Surrogate-model predictions

{"compound": "monoclinic HfO2", "system": "pair made of a tantalum-on-hafnium substitution and an interstitial potassium atom", "method": "ML-HSE06 hybrid DFT", "binding energy ((Ta_Hf–K_i)⁺¹ from Ta_Hf⁰ + K_i⁺¹, positive means attraction) [eV]": 0.19}
{"compound": "α-Al2O3", "space_group": "R-3c", "system": "C on O's site next to Cd on Al's site", "method": "surrogate HSE06 hybrid DFT", "binding energy ((C_O–Cd_Al)⁻² from C_O⁻¹ + Cd_Al⁻¹, positive means attraction) [eV]": -0.44}
{"compound": "alpha-quartz O2Si", "system": "pair made of an iodine-on-oxygen substitution and a sulfur-on-oxygen substitution", "method": "ML-HSE06 hybrid DFT", "remark": "shallow levels aren't counted", "charge-state transition level (0/+1) referenced to the VBM [eV]": 5.9}
{"compound": "baddeleyite (O2Zr)", "system": "pair made of a sulfur-on-oxygen substitution and an interstitial carbon atom", "method": "ML-predicted HSE06 hybrid DFT", "binding energy ((S_O–C_i)⁺¹ from S_O⁰ + C_i⁺¹, positive means attraction) [eV]": 0.43}
{"compound": "CdTe", "space_group": "F-43m, no. 216", "system": "vacancy-mediated manganese diffusion on the cadmium sublattice, zinc-blende, 3+ charge state", "method": "ML-predicted r2SCAN meta-GGA", "migration barrier [eV]": 1.75}
{"compound": "β-N4Si3", "system": "pair made of a calcium-on-silicon substitution and a magnesium-on-silicon substitution", "method": "surrogate HSE06 hybrid DFT", "binding energy (neutral pair from neutral constituents, positive means attraction) [eV]": 1.92}
{"compound": "O2Sn", "space_group": "P4_2/mnm, no. 136", "system": "arsenic interstitial migration, rutile, 1- charge state", "method": "surrogate r2SCAN meta-GGA", "migration barrier [eV]": 0.93}
{"compound": "wurtzite AlN", "space_group": "P6_3mc, no. 186", "system": "pair made of a nitrogen-site vacancy and an interstitial beryllium atom", "method": "ML-HSE06 hybrid DFT", "binding energy ((V_N–Be_i)⁺¹ from V_N⁺¹ + Be_i⁰, positive means attraction) [eV]": 2.04}
{"compound": "Si2Ti", "space_group": "Fddd, no. 70", "system": "vacancy-mediated platinum diffusion on the silicon sublattice, C54", "method": "ML-estimated r2SCAN meta-GGA", "migration barrier [eV]": 1.48}
{"compound": "AsGa", "space_group": "F-43m, no. 216", "system": "sulfur interstitial migration, zinc-blende, 2- charge state", "method": "estimated r2SCAN meta-GGA", "migration barrier [eV]": 1.11}
{"compound": "alpha-OSn", "system": "pair made of an aluminum-on-tin substitution and a zirconium-on-tin substitution", "method": "estimated HSE06 hybrid DFT", "binding energy ((Al_Sn–Zr_Sn)⁺¹ from Al_Sn⁺¹ + Zr_Sn⁰, positive means attraction) [eV]": 0.03}
{"compound": "β-Ga2O3", "space_group": "C2/m, no. 12", "system": "pair made of a cadmium-on-gallium substitution and interstitial oxygen", "method": "ML-predicted HSE06 hybrid DFT", "remark": "shallow levels aren't counted", "charge-state transition level (-1/0) referenced to the VBM [eV]": 2.05}
{"compound": "hafnon (HfO4Si)", "system": "pair made of a fluorine-on-oxygen substitution and a germanium-on-hafnium substitution", "method": "ML-HSE06 hybrid DFT", "binding energy ((F_O–Ge_Hf)⁻³ from F_O⁻¹ + Ge_Hf⁻², positive means attraction) [eV]": 0.23}
{"compound": "O3Y2", "space_group": "Ia-3, no. 206", "system": "arsenic interstitial migration, bixbyite, 1+ charge state", "method": "ML-HSE06 hybrid DFT", "migration barrier [eV]": 1.09}
{"compound": "CSi", "space_group": "P6_3mc, no. 186", "system": "vacancy-mediated tantalum diffusion on the silicon sublattice, 4H, 2- charge state", "method": "ML-estimated r2SCAN meta-GGA", "migration barrier [eV]": 3.39}
{"compound": "diamond cubic Si", "space_group": "Fd-3m", "system": "interstitial Cl next to interstitial Li", "method": "ML-estimated HSE06 hybrid DFT", "remark": "shallow levels aren't counted", "charge-state transition level (+1/+2) referenced to the VBM [eV]": 0.67}
{"compound": "cubic CaF2", "system": "pair made of an oxygen-on-fluorine substitution and a tantalum-on-calcium substitution", "method": "surrogate HSE06 hybrid DFT", "binding energy ((O_F–Ta_Ca)⁺¹ from O_F⁻¹ + Ta_Ca⁺², positive means attraction) [eV]": 1.96}
{"compound": "sinoite (N2OSi2)", "system": "pair made of a nitrogen-on-oxygen antisite and an interstitial nickel atom", "method": "surrogate HSE06 hybrid DFT", "binding energy ((N_O–Ni_i)⁺¹ from N_O⁰ + Ni_i⁺¹, positive means attraction) [eV]": 1.18}
{"compound": "FOY", "space_group": "R-3m, no. 166", "system": "sulfur interstitial migration, rhombohedral, 2- charge state", "method": "surrogate r2SCAN meta-GGA", "migration barrier [eV]": 1.87}
{"compound": "2H-MoS2", "space_group": "P63/mmc", "system": "Ba on Mo's site next to Y on Mo's site", "method": "ML-HSE06 hybrid DFT", "binding energy ((Ba_Mo–Y_Mo)⁻² from Ba_Mo⁻¹ + Y_Mo⁻¹, positive means attraction) [eV]": 0.55}
{"compound": "GaN", "space_group": "P6_3mc, no. 186", "system": "vacancy-mediated tantalum diffusion on the gallium sublattice, wurtzite, 3- charge state", "method": "ML-r2SCAN meta-GGA", "migration barrier [eV]": 2.61}
{"compound": "zinc-blende Si0.5Ge0.5", "system": "pair made of a sulfur-on-germanium substitution and an interstitial manganese atom, ordered alloy structure", "method": "surrogate HSE06 hybrid DFT", "binding energy (neutral pair from neutral constituents, positive means attraction) [eV]": 1.13}
{"compound": "cubic AsB", "space_group": "F-43m, no. 216", "system": "pair made of a tantalum-on-boron substitution and a boron-site vacancy", "method": "surrogate HSE06 hybrid DFT", "remark": "shallow levels aren't counted", "charge-state transition level (-1/0) under the CBM [eV]": 1.01}
{"compound": "ordered Hf0.5Zr0.5O2", "space_group": "Pc, no. 7", "system": "pair made of a lithium-on-hafnium substitution and a rhenium-on-hafnium substitution, ordered alloy structure", "method": "ML-predicted HSE06 hybrid DFT", "remark": "shallow levels aren't counted", "charge-state transition level (-5/-4) referenced to the VBM [eV]": 5.3}